{"formula": "LaLu3O6", "sg": "R-3", "xc": "ML-HSE06", "estimated bandgap [eV]": 5.32}
{"formula": "Hf3Ti4Mn2Te18", "sg": "Cmmm", "xc": "ML-r²SCAN+rVV10", "shear elastic modulus [GPa]": 17.4}
{"formula": "Hf4Sc4TaVZn6", "sg": "P-1", "xc": "ML-r2SCAN", "bulk modulus K [GPa]": 100}
{"formula": "Ca14MgAl", "sg": "Amm2", "xc": "ML-r2SCAN", "estimated bandgap [eV]": 0.00}
{"formula": "LaCuZnGe2", "sg": "I-4m2", "case": "(116) surface", "xc": "ML-r2SCAN", "electron work function [eV]": 3.85}
{"formula": "La3Ag2Al2Si4", "sg": "Immm", "xc": "ML-r2SCAN", "intrinsic resistivity at 300 K [μΩ-cm]": 50}
{"formula": "Ti3HfO8", "sg": "P42/nmc", "case": "(100) surface", "xc": "an ML model of the study of adsorption in HSE06 (starting from r²SCAN's structures)", "HSE06 adsorption energy of H [eV]": -0.06}
{"formula": "a-Ta0.05Ge0.13Se0.82", "xc": "ML-r²SCAN with HSE06's shift", "remark": "a learned potential made the glass; this method failed a lab check", "estimated optical band gap (Tauc) [eV]": 1.58}
{"formula": "ordered In1.5Ga0.5O3", "sg": "Ia-3", "case": "Si substitutional on Ga (Si_{Ga})", "xc": "ML-HSE06", "remark": "further charges may be stable", "(+/0) level relative to the valence band maximum [eV]": 2.76}
{"formula": "In3Ag5Te5Rh2S5", "sg": "I2_12_12_1", "case": "T = 300 K", "xc": "ML-r²SCAN+rVV10", "isotope-pure lattice thermal conductivity (LTC) [W m-1 K-1]": 0.49}
{"formula": "a-TaS2.14N0.24 deposited on InGaP2", "xc": "ML-r²SCAN with hybrid band edges", "remark": "a learned potential made the glass; this method failed a lab check", "CBO (barrier for electrons) [eV]": 0.81}
{"formula": "TaW2Au", "sg": "P4/nmm", "xc": "ML-r2SCAN", "bare plasma frequency ω_pl [eV]": 4.31}
{"formula": "rock salt-type HfN(110)/Rh(001) interface", "xc": "ML-r²SCAN+rVV10", "remark": "this method failed a lab check", "reversible work per unit area to separate the interface into two free surfaces [J m-2]": 4.65}
{"formula": "amorphous Fe0.7Co0.09Ni0.08P0.13 alloy", "xc": "ML-r2SCAN", "remark": "a learned potential made the glass", "density ρ [g/cc]": 7.50}
{"formula": "largely disordered AlAu/a-Al2O3 interface, with 2 O/nm² at the interface", "xc": "ML-r2SCAN", "remark": "a learned potential made the glass; this method failed a lab check", "metal gate effective work function [eV]": 4.03}
{"formula": "Ag8BiP6", "sg": "R-3", "xc": "ML-r²SCAN+rVV10", "bare plasma frequency ω_pl [eV]": 2.97}